Machine-learning estimates, not calculations

[ML-predicted r2SCAN+rVV10] Gd2BiO2 (101) deposited on Fe3Si (111): work of separation (WoS) = 2.49 J/m²
[ML-predicted r2SCAN+rVV10] Nb2B3 (010) deposited on LiCl (100) (remark: this method failed a lab check: work of separation): work of separation (WoS) = 0.46 J/m²